Approximate values from a learned model (not simulated directly):

TiSi(110) deposited on Al4C3(0001)
functional: ML-r²SCAN+rVV10 with HSE06 band edges
remark: this method failed a lab check
hole barrier: 1.34 eV

rhombohedral BaMgNI [No. 166]
functional: ML-r²SCAN+rVV10
isochoric specific heat at 298 K: 0.296 J/(g K)

monoclinic Ga2SrF8 [No. 14]
functional: ML-r²SCAN shifted to the HSE06 gap
birefringence at long wavelengths: 0.0116

orthorhombic CuInZrTe4 [No. 63]
functional: ML-r²SCAN+rVV10
lowest plasma frequency: 0.63 eV

tetragonal ScPt6Zn [No. 123]
functional: ML-DFT (r2SCAN)
reflectance (450 nm): 63.4 %

tetragonal Ga2GeS [No. 122]
functional: ML-r²SCAN+rVV10 and r²SCAN
largest longitudinal e: 0.51 C/m²

orthorhombic EuMgF4 [No. 63]
functional: ML-hybrid DFT (HSE06)
refractive index: 1.476

hexagonal Y2Ti2Zn2Sb3 [No. 187]
functional: ML-DFT (r2SCAN)
cohesive energy: 3.81 eV/atom

CsYS2 [R-3m]
functional: ML-GW (G₀W₀@r²SCAN)
estimated least direct gap with spin-orbit coupling: 4.31 eV

tetragonal ordered ZrIn0.8Al0.2 [No. 123]
functional: ML-DFT (r2SCAN)
Debye temperature: 331 K

film of V(110) on Ta-terminated TaB2(0001)
functional: ML-r²SCAN+rVV10
remark: this method failed a lab check
work of adhesion (at most twice the metal's surface energy): 5.6 J/m²

monoclinic ordered MgSnAs1.5P0.5 [No. 5], for T = 300 K
functional: ML-DFT (r2SCAN)
frequency below which heat is carried (50%): 36.8 cm-1